# Learned estimates of DFT results for real and hypothetical materials (not first-principles results)

At the ML-HSE06 on a learned potential's paths level, calcium vacancy (V<sub>Ca</sub>) diffusion in CaAs<sub>4</sub>O<sub>9</sub> (space group P4/n, no. 85) (ion charge: 2, path: the easiest) shows a migration barrier E<sub>m</sub> of 2.94 eV. At the ML-r²SCAN+rVV10 on a learned potential's paths level, interstitial selenium diffusion in In<sub>2</sub>Te<sub>2</sub>Se (space group I4<sub>1</sub>md, no. 109) (path: the easiest) shows a migration barrier E<sub>m</sub> of 0.53 eV. According to ML-HSE06 on a learned potential's paths, molybdenum vacancy (V<sub>Mo</sub>) diffusion in Gd<sub>2</sub>MoO<sub>5</sub> (space group I4/m, no. 87) (ion charge: 2, path: the easiest) has a migration barrier E<sub>m</sub> of 2.28 eV. At the ML-r²SCAN+rVV10 on a learned potential's paths level, lithium vacancy (V<sub>Li</sub>) diffusion in LiSeH (space group Ama2, no. 40) (ion charge: 2, path: the easiest) shows a migration barrier E<sub>m</sub> of 0.26 eV. At the ML-r²SCAN+rVV10 on a learned potential's paths level, interstitial selenium diffusion in CaScAsSe (space group R3m, no. 160) (path: the easiest) shows a migration barrier E<sub>m</sub> of 0.47 eV. According to ML-r²SCAN on a learned potential's paths, interstitial selenium diffusion in Hf<sub>9</sub>W<sub>4</sub>Se (space group P6<sub>3</sub>/mmc, no. 194) (path: the easiest) has a migration barrier E<sub>m</sub> of 2.44 eV. At the ML-r²SCAN+U on a learned potential's paths level, interstitial oxygen diffusion in CaTi<sub>2</sub>O<sub>4</sub> (space group Cmcm, no. 63) (ion charge: -2, path: the easiest) shows a migration barrier E<sub>m</sub> of 0.36 eV. At the ML-HSE06 on a learned potential's paths level, oxygen vacancy (V<sub>O</sub>) diffusion in delta-gallium oxide (ion charge: -2, path: the easiest) shows a migration barrier E<sub>m</sub> of 1.07 eV. At the ML-r²SCAN on a learned potential's paths level, rhodium vacancy (V<sub>Rh</sub>) diffusion in Rh<sub>6</sub>PdPt<sub>5</sub> (space group Immm, no. 71) (path: the easiest) shows a migration barrier E<sub>m</sub> of 1.71 eV. At the ML-r²SCAN on a learned potential's paths level, interstitial gold diffusion in SrAu<sub>3</sub>As (space group P4/nmm, no. 129) (path: the easiest) shows a migration barrier E<sub>m</sub> of 0.16 eV. According to ML-HSE06 on a learned potential's paths, O migration by the interstitial mechanism in Rb3TaO4 (space group I-43m) (path: the easiest) has a migration barrier E<sub>m</sub> of 0.69 eV. At the ML-r²SCAN+U on a learned potential's paths level, interstitial zinc diffusion in ZnV<sub>2</sub>O<sub>4</sub> (space group I4<sub>1</sub>/a, no. 88) (ion charge: 2, path: the easiest) shows a migration barrier E<sub>m</sub> of 0.09 eV. According to ML-r²SCAN on a learned potential's paths, scandium vacancy (V<sub>Sc</sub>) diffusion in ScAl<sub>3</sub>O<sub>6</sub> (space group Pna2<sub>1</sub>, no. 33) (ion charge: 3, path: the easiest) has a migration barrier E<sub>m</sub> of 2.49 eV. According to ML-HSE06 on a learned potential's paths, O migration by the vacancy mechanism in BaInGaO4 (space group I-4) (charge: -2, path: the easiest) has a migration barrier E<sub>m</sub> of 0.62 eV. At the ML-HSE06 on a learned potential's paths level, tin vacancy (V<sub>Sn</sub>) diffusion in TiSiSn<sub>2</sub>W<sub>2</sub>O<sub>14</sub> (space group P3<sub>1</sub>, no. 144) (ion charge: 2, path: the easiest) shows a migration barrier E<sub>m</sub> of 2.18 eV. At the ML-r²SCAN on a learned potential's paths level, rhodium vacancy (V<sub>Rh</sub>) diffusion in PtRh<sub>4</sub> (space group I4/m, no. 87) (path: the easiest) shows a migration barrier E<sub>m</sub> of 1.79 eV. According to ML-r²SCAN on a learned potential's paths, neodymium vacancy (V<sub>Nd</sub>) diffusion in NdMn<sub>12</sub> (space group I4/mmm, no. 139) (path: the easiest) has a migration barrier E<sub>m</sub> of 1.83 eV. According to ML-r²SCAN on a learned potential's paths, O migration by the vacancy mechanism in Th8O (space group Fm-3m) (path: the easiest) has a migration barrier E<sub>m</sub> of 2.31 eV. At the ML-r²SCAN+rVV10 on a learned potential's paths level, germanium vacancy (V<sub>Ge</sub>) diffusion in germanium telluride (GeTe) (space group R3m, no. 160) (ion charge: 2, path: the easiest) shows a migration barrier E<sub>m</sub> of 1.40 eV. According to ML-r²SCAN on a learned potential's paths, boron vacancy (V<sub>B</sub>) diffusion in tungsten monoboride (WB) (space group Cmcm, no. 63) (path: the easiest) has a migration barrier E<sub>m</sub> of 1.03 eV. At the ML-HSE06 on a learned potential's paths level, interstitial copper diffusion in Cu<sub>2</sub>MgGeSe<sub>4</sub> (space group I-42m, no. 121) (ion charge: 1, path: the easiest) shows a migration barrier E<sub>m</sub> of 0.27 eV. At the ML-HSE06 on a learned potential's paths level, barium vacancy (V<sub>Ba</sub>) diffusion in ordered Ba<sub>0.75</sub>Sr<sub>0.25</sub>TiO<sub>3</sub> (space group I4mm, no. 107) (ion charge: 2, path: the easiest) shows a migration barrier E<sub>m</sub> of 4.41 eV. According to ML-r²SCAN on a learned potential's paths, vanadium vacancy (v<sub>V</sub>) diffusion in TaVO<sub>4</sub> (space group P2/c, no. 13) (ion charge: 2, path: the easiest) has a migration barrier E<sub>m</sub> of 2.17 eV. At the ML-r²SCAN on a learned potential's paths level, interstitial copper diffusion in Cu<sub>3</sub>Co (space group Pmmn, no. 59) (path: the easiest) shows a migration barrier E<sub>m</sub> of 0.09 eV.